Neural-network predictions (not calculations)

Calculations on Sr2TmRuO6 (Fm-3m) with ML-r²SCAN (remark: without LO-TO splitting) yield a highest Γ-point phonon frequency of 818 cm-1.

With ML-r2SCANh, we obtain for TlPaOS2 (P4/mmm) (remark: without LO-TO splitting) a highest Γ-point phonon frequency of 519 cm-1.

Calculations on ScFe6Sn6 (P6/mmm) with ML-r²SCAN (remark: without LO-TO splitting) yield a highest Γ-point phonon frequency of 268 cm-1.

With ML-r2SCAN+U, we obtain for ordered Mo0.5W0.5SeO6 (P-1) (remark: without LO-TO splitting) a highest Γ-point phonon frequency of 1059 cm-1.

With ML-r²SCAN, we obtain for CuBe2BS4 (P-42m) (remark: without LO-TO splitting) a highest Γ-point phonon frequency of 691 cm-1.

Calculations on ordered Hg0.4Cd0.6Te0.2Se0.8 (Imm2) with ML-r2SCAN+rVV10 (remark: without LO-TO splitting) yield a highest Γ-point phonon frequency of 189 cm-1.

With ML-r²SCAN, we obtain for calcium zirconate (Cmcm) (remark: without LO-TO splitting) a highest Γ-point phonon frequency of 745 cm-1.

With ML-r2SCANh, we obtain for ordered ZnCu2Si0.6Ge0.4SO3 (P1) (remark: without LO-TO splitting) a highest Γ-point phonon frequency of 938 cm-1.

Calculations on Sr2CuO2Cl (R-3m) with ML-r²SCAN (remark: without LO-TO splitting) yield a highest Γ-point phonon frequency of 650 cm-1.

With ML-r2SCAN+rVV10, we obtain for TlZn3Ge2As6Br11 (P2/c) (remark: without LO-TO splitting) a highest Γ-point phonon frequency of 320 cm-1.

Calculations on Mg2PbAlF9 (P-1) with ML-r2SCAN+rVV10 (remark: without LO-TO splitting) yield a highest Γ-point phonon frequency of 639 cm-1.

Calculations on ordered Cs0.5Rb0.5Ag3SeS (C2/m) with ML-r²SCAN (remark: without LO-TO splitting) yield a highest Γ-point phonon frequency of 274 cm-1.

With ML-HSEsol, we obtain for CaTe (Fm-3m) (remark: without LO-TO splitting) a highest Γ-point phonon frequency of 161 cm-1.

With ML-r²SCAN, we obtain for BaCe2ZnSe5 (I4/mcm) (remark: without LO-TO splitting) a highest Γ-point phonon frequency of 255 cm-1.

Calculations on silver metasilicate (C2/c) with ML-r²SCAN (remark: without LO-TO splitting) yield a highest Γ-point phonon frequency of 1022 cm-1.

Calculations on Ra2CaMoO6 (Fm-3m) with ML-r2SCANh (remark: without LO-TO splitting) yield a highest Γ-point phonon frequency of 796 cm-1.